These calculated values have been blurred a little, so none is exact.

Applied to the Pd(Si)–H(i) complex in diamond cubic Si, approximate HSE06 gives the binding energy (positive = bound) for Pd(Si)^{-1} + H(i)^{+1} -> (Pd(Si)–H(i))^{0} as 1.6 eV.
Q: What is the approximate HSE06 binding energy (positive = bound) for C(Si)^{+1} + Hf(Si)^{0} -> (C(Si)–Hf(Si))^{+1} for C on Si's site next to Hf on Si's site in α-quartz SiO2 (P3221) (remark: C_Si–Hf_Si can rearrange into a lower defect)? A: about 0.98 eV.
When the Rh Σ11(113) grain boundary with Si substituted at the tight site is treated with approximate r2SCAN (VASP, on a learned potential's structure, mesh ang: 32), the per-defect segregation energy is 0.4 eV.
As for zinc hopping between interstitial positions in hexagonal N4Si3 (P6_3/m, hexagonal, β-phase, neutral charge state), the E_mig along [0 0 1] with approximate r²SCAN comes out at 0.0 eV.
